These calculated values have been blurred a little, so none is exact.

Within approximate DFT-HSE06, the migration barrier in all three dimensions for the gallium–vacancy pair moving on the silicon sublattice in Si (Fd-3m, #227, diamond-cubic, singly negative, unpaired electrons: 2) comes to 1.1 eV.
With the approximate DFT-HSE06 functional, the metastable (3+/4+) CTL above the VBM for In on Ga's site next to N on O's site in β-Ga2O3 (C2/m) (remark: In_Ga–N_O(+4) can rearrange into a lower defect; In_Ga–N_O(+4) has rearranged away from the named sites; In_Ga–N_O(+4) may not be converged; the host may rearrange around In_Ga–N_O(+4)) works out to about 0.40 eV.
For the Bi impurity in Ti at T = 450 K, the segregation energy at the most favourable site expected from approximate DFT-r2SCAN is -0.3 eV.
Approximate DFT-HSE06 predicts the energy of the highest saddle point for an impurity jump for Cd migration by the vacancy mechanism in ZnS (F-43m, zinc-blende, on Zn's site, paired with a vacancy of Zn, charge -2) to be about 0.85 eV.
For a system consisting of a complex of lanthanum replacing aluminum and yttrium replacing aluminum in sapphire (Al₂O₃), the approximate DFT-HSE06 pairing energy (neutral pair from neutral constituents, > 0 is attractive) is 0.20 eV.
